Na3Pr2B3O9 in P2_1/c, no. 14, (012) face
functional: ML-DFT (r2SCAN)
remark: 4f levels left out
ionization energy: 4.78 eV

PdSnO4(CO2) in I4/m
functional: ML-r2SCAN+rVV10
energy of formation: -1.15 eV/atom

Y6ThIr6 in P3
functional: ML-DFT (r2SCAN)
energy of formation: -0.90 eV/atom

Cu3Au-type NbIr3(100) on a tetragonal CdAs2(100) substrate
functional: ML-r2SCAN+rVV10 with HSE06 band edges
remark: this method failed a lab check
electron barrier: 0.10 eV